Compound	Space group	Method	Electron work function [eV]
ScSi5N4(1 1 1) surface	P-1, No. 2	ML-PBEsol	4.09
FLi2Ga(1 1 1) surface	Fm-3m, No. 225	ML-r2SCAN	2.72